Output of a DFT surrogate for known or invented materials:

Calculations on melt-quenched amorphous Lu-doped HfO2 (8 cation % Lu) with ML-r2SCAN+rVV10 (remark: a learned potential made the glass) yield a formation energy of -3.7 eV/atom.
With ML-r²SCAN, we obtain for Ni5Ge4PtSe6O8 [Cmcm] a heat of formation of -0.9 eV/atom.
Calculations on melt-quenched amorphous boron-tellurium (19 at.% B and 81 at.% Te) with ML-r2SCAN+rVV10 (remark: a learned potential made the glass) yield a mass per unit volume of 5.2 g cm⁻³.
With ML-r2SCAN+rVV10, we obtain for the TaSe2/ML PtTe2 junction an unrelaxed separation energy per unit area of 0.3 J m-2.
Calculations on Ba2Sr2Bi2S [I4/mmm] with ML-r2SCAN+rVV10 yield a compression modulus of 34 GPa.
With ML-r2SCAN+rVV10, we obtain for melt-quenched amorphous SiC0.205 (density 2.174 g/cm³) (remark: a learned potential made the glass) a modulus of elasticity of 114 GPa.
With ML-HSE06 + SOC, we obtain for the In0.4375Al0.5Ga0.0625As/GaSb0.125As0.875 heterojunction on a (001) InP substrate (remark: this method failed a lab check) a hole barrier from the first layer into the second layer of -0.5 eV.
Calculations on melt-quenched amorphous Si30.3Mg10.1O37.6N22.1 with ML-r²SCAN (remark: a learned potential made the glass) yield a formation energy of -2.2 eV/atom.
Calculations on Zr4MgC2Te [P-6m2] with ML-r²SCAN yield an elastic shear modulus of 65 GPa.
With ML-r²SCAN, we obtain for a (130)-oriented TlCo2PtO6 surface [Cmcm] a work function Φ of 5.6 eV.
Calculations on LaYNi2O7 [Imma] with ML-r2SCAN+U yield a m_h* of 1.4 m0.
Calculations on Hf4AlN2 [Cmcm] with ML-r²SCAN yield an elastic shear modulus of 110 GPa.
Calculations on O vacancy in Ge3PdO8 [P3221] with ML-HSE (remark: further charges may be stable) yield a transition level ε(0/-1) measured from the VBM of 3.0 eV.
Calculations on SrSb2IrRh [P4/mmm] with ML-r²SCAN yield a resistivity ρ at 300 K of 53 uOhm cm.
With ML-r²SCAN, we obtain for the (210) surface of Nb3Ni [Pm-3n] a work function Φ of 4.1 eV.
With ML-r²SCAN, we obtain for Cu2ZrTeSeS [C2/m] an average electron effective mass of 0.9 m0.
Calculations on the Cu (001)–LaGaO3 (100) interface with ML-r2SCAN+rVV10 with HSE06 band edges yield a Schottky barrier height for electrons of 2.0 eV.
With ML-r2SCAN+U on a learned potential's paths, we obtain for O vacancy migration in V9CON7 [P-6m2] (ion charge: -2, path: the easiest) a barrier height for migration of 4.4 eV.
Calculations on the (101) surface of Li3AlBi2 [Ibam] with ML-r²SCAN yield a surface energy of 0.4 J m-2.
Calculations on a (010)-oriented Ba3GeCl2 surface [Fddd] with ML-r2SCAN+rVV10 yield an E_vac − E_VBM of 2.3 eV.
With ML-r²SCAN, we obtain for melt-quenched amorphous Zn-Sn-Ga-O (cation ratio Zn:Sn:Ga = 57:26:17) (remark: a learned potential made the glass) a total dielectric constant (electronic + ionic) of 14.
Calculations on two-layer NbNi2Te2 with ML-r2SCAN+rVV10 (remark: this method failed a lab check) yield a work of separation of 0.38 J m-2.
With ML-r²SCAN, we obtain for TiPbO4 [I41/amd] a heat of formation of -2.0 eV/atom.
Calculations on AgCd2AlS4 [I-4] with ML-HSE06, on the structure from r2SCAN+rVV10 yield an ion-clamped dielectric constant from the HSE06 hybrid functional of 5.1.